Approximate values from a learned model for known or invented materials (not calculations)

As–S glass (14 at.% As and 86 at.% S)
functional: an ML model of a learned potential
mass density: 2.30 g/cm³

Zr$_6$As$_7$In$_{16}$ (Fm$\bar{3}$m)
functional: ML-r²SCAN
intrinsic resistivity at 300 K: 107 μΩ-cm